Values estimated by a neural network for possibly hypothetical materials:

With ML-r2SCAN+rVV10, we obtain for a PtIn$_2$(110)/BaMgF$_4$(010) stack (remark: this method failed a lab check) an ideal work of separation of 0.37 J/m2.
Calculations on an YSb(100)/Na$_3$AgO$_2$(001) stack with ML-r2SCAN+rVV10 (remark: this method failed a lab check) yield an ideal work of separation of 0.93 J/m2.
Calculations on a Pt(100)/PrN(100) stack with ML-r2SCAN+rVV10 (remark: this method failed a lab check) yield an ideal work of separation of 2.73 J/m2.
Calculations on a Ba$_3$V$_2$O$_8$(01$\bar{1}$2)/Ge(110) stack, coincidence cell 2 with ML-r2SCAN+rVV10 (remark: this method failed a lab check) yield an ideal work of separation of 0.82 J/m2.
With ML-r2SCAN+rVV10, we obtain for a Si(100)/AlInN$_2$(010) [wurtzite (10-10)] stack (remark: this method failed a lab check) an ideal work of separation of 2.61 J/m2.
Calculations on P4/mmm TiAl(001) on P-3m1 AgScSe2(10-10), fit 2 with ML-r2SCAN+rVV10 (remark: this method failed a lab check) yield an ideal work of separation of 2.75 J/m2.
With ML-r2SCAN+rVV10, we obtain for I4/mmm KrF2(112) on Fd-3m Si(100), fit 2 (remark: this method failed a lab check) an ideal work of separation of 4.66 J/m2.
Calculations on a WC(11$\bar{2}$0)/Cu$_2$ZnGeSe$_4$(103) stack with ML-r2SCAN+rVV10 (remark: this method failed a lab check) yield an ideal work of separation of 2.33 J/m2.
With ML-r2SCAN+rVV10, we obtain for an In$_2$Si$_2$O$_7$(110)/InSb(111)A stack (remark: this method failed a lab check) an ideal work of separation of 0.79 J/m2.
Calculations on a NiSb$_2$(010)/GdAlO$_3$(100) stack with ML-r2SCAN+rVV10 (remark: this method failed a lab check) yield an ideal work of separation of 0.65 J/m2.
With ML-r2SCAN+rVV10, we obtain for cubic MgSe(100) on a cubic Cs2PtCl6(110) substrate, lattice match 2 (remark: this method failed a lab check) an ideal work of separation of 0.21 J/m2.
With ML-r2SCAN+rVV10, we obtain for a TaS$_2$(0001)/ScPt$_3$(100) stack, coincidence cell 3 (remark: this method failed a lab check) an ideal work of separation of 2.20 J/m2.
With ML-r2SCAN+rVV10, we obtain for a NbRu(110)/rhombohedral Al$_2$O$_3$(0001) stack (remark: this method failed a lab check) an ideal work of separation of 2.07 J/m2.
Calculations on a MgAg(100)/NiSb(0001) stack, coincidence cell 2 with ML-r2SCAN+rVV10 (remark: this method failed a lab check) yield an ideal work of separation of 2.69 J/m2.
With ML-r2SCAN+rVV10, we obtain for a LaOBr(001)/YF$_3$(101) stack (remark: this method failed a lab check) an ideal work of separation of 0.32 J/m2.
Calculations on a CuTe(001)/Sr$_4$As$_2$O(001) stack, coincidence cell 2 with ML-r2SCAN+rVV10 (remark: this method failed a lab check) yield an ideal work of separation of 0.51 J/m2.
Calculations on P-1 HfZrO4(101) [baddeleyite (-101)] on I-42d CuInTe2(110) with ML-r2SCAN+rVV10 (remark: this method failed a lab check) yield an ideal work of separation of 0.65 J/m2.
Calculations on a TaO$_2$(110)/Gd$_3$BiO$_3$(001) stack with ML-r2SCAN+rVV10 (remark: this method failed a lab check) yield an ideal work of separation of 1.53 J/m2.
With ML-r2SCAN+rVV10, we obtain for an Ag(111)/Ti$_2$AlAs(0001) [P6$_3$/mmc] stack, coincidence cell 2 (remark: this method failed a lab check) an ideal work of separation of 3.17 J/m2.
With ML-r2SCAN+rVV10, we obtain for an Ag(100)/Gd$_3$Ga$_5$O$_{12}$(110) stack (remark: this method failed a lab check) an ideal work of separation of 1.21 J/m2.
Calculations on a ZrSiS(001)/ThTe(110) stack with ML-r2SCAN+rVV10 (remark: this method failed a lab check) yield an ideal work of separation of 1.31 J/m2.
With ML-r2SCAN+rVV10, we obtain for R-3m Ti5Al2C3(0001) on P-31m PbSb2O6(11-20) (remark: this method failed a lab check) an ideal work of separation of 5.44 J/m2.
With ML-r2SCAN+rVV10, we obtain for a BaMgF$_4$(010)/SnO$_2$(110) stack (remark: this method failed a lab check) an ideal work of separation of 0.80 J/m2.
Calculations on a Dy$_2$O$_3$(110)/ZrMo$_2$(111) stack with ML-r2SCAN+rVV10 (remark: this method failed a lab check) yield an ideal work of separation of 2.51 J/m2.